Machine-learning estimates, not calculations

At the ML-estimated r²SCAN+rVV10 level, I4/mcm Fe2B(001) on P63/mcm Nb5N6(10-10) shows an ideal work of separation of 4.48 J m⁻².
At the ML-estimated r²SCAN+rVV10 level, cubic AlAs(110) with an orthorhombic Bi2SiO5(100) overlayer shows an ideal work of separation of 2.05 J m⁻².
According to ML-estimated r²SCAN+rVV10, hexagonal GaN(10-10) with a zircon-type ThSiO4(110) overlayer has an ideal work of separation of 1.14 J m⁻².
At the ML-estimated r²SCAN+rVV10 level, cubic CoSi2(110) with a face-centered cubic Pt(111) overlayer shows an ideal work of separation of 4.56 J m⁻².
According to ML-estimated r²SCAN+rVV10, rhombohedral RbTmS2(10-14) with a tetragonal Sn(110) overlayer (remark: this method failed a lab check: work of separation) has an ideal work of separation of 0.64 J m⁻².
At the ML-estimated r²SCAN+rVV10 level, orthorhombic BaPd(111) with a tetragonal Zr5Te4(110) overlayer shows an ideal work of separation of 1.04 J m⁻².
At the ML-estimated r²SCAN+rVV10 level, orthorhombic SrSn(010) with a TiAl3-type NbGa3(101) overlayer shows an ideal work of separation of 1.29 J m⁻².
According to ML-estimated r²SCAN+rVV10, P4/nmm PbClF(001) on Fddd RuAl2(001) has an ideal work of separation of 0.52 J m⁻².
According to ML-estimated r²SCAN+rVV10, hexagonal AuSn(0001) with a L12 TmIn3(100) overlayer has an ideal work of separation of 2.26 J m⁻².
According to ML-estimated r²SCAN+rVV10, bcc Cr(100) with a tetragonal MnPd(101) overlayer has an ideal work of separation of 3.33 J m⁻².
According to ML-estimated r²SCAN+rVV10, I-4 Zr3Te(110) on P63/mmc Zr3Al3C5(0001) has an ideal work of separation of 3.73 J m⁻².
At the ML-estimated r²SCAN+rVV10 level, Im-3m Li(110) on Fm-3m ScSe(100) shows an ideal work of separation of 0.84 J m⁻².
According to ML-estimated r²SCAN+rVV10, trigonal SiTe2(01-11) with an α-Al(111) overlayer has an ideal work of separation of 0.99 J m⁻².
At the ML-estimated r²SCAN+rVV10 level, zinc-blende AgI(111)A with a rhombohedral Ni3S2(21-31) overlayer (remark: this method failed a lab check: work of separation) shows an ideal work of separation of 0.4 J m⁻².
At the ML-estimated r²SCAN+rVV10 level, cubic Si(111) with a rhombohedral RbLuS2(0001) overlayer shows an ideal work of separation of 0.45 J m⁻².
According to ML-estimated r²SCAN+rVV10, tetragonal BiOI(001) with a cubic MnS(100) overlayer has an ideal work of separation of 0.3 J m⁻².
At the ML-estimated r²SCAN+rVV10 level, hexagonal SrAgP(0001) with a hexagonal Zn(0001) overlayer (remark: this method failed a lab check: work of separation) shows an ideal work of separation of 1.12 J m⁻².
At the ML-estimated r²SCAN+rVV10 level, C-type Gd2O3(110) with a cubic GaP(110) overlayer shows an ideal work of separation of 1.3 J m⁻².
At the ML-estimated r²SCAN+rVV10 level, tetragonal Pd4Se(100) with a trigonal Ag2F(10-10) overlayer shows an ideal work of separation of 2.01 J m⁻².
According to ML-estimated r²SCAN+rVV10, Os(0001) on N-ended TaN(11−21) (ε-TaN structure) (remark: this method has passed no lab check, and failed one on pairs that react) has an ideal work of separation of 3.2 J m⁻².
At the ML-estimated r²SCAN+rVV10 level, cubic Co2MnSi(110) with a cubic Ca(110) overlayer shows an ideal work of separation of 2.29 J m⁻².
According to ML-estimated r²SCAN+rVV10, P63/mmc MnSb(10-11) on Pm-3m ScPd3(100) has an ideal work of separation of 2.81 J m⁻².
According to ML-estimated r²SCAN+rVV10, hexagonal Nb2AlC(0001) with a tetragonal TiGa3(101) overlayer has an ideal work of separation of 3.98 J m⁻².
According to ML-estimated r²SCAN+rVV10, hexagonal ScB2(10-11) with an orthorhombic PtGe(011) overlayer has an ideal work of separation of 2.48 J m⁻².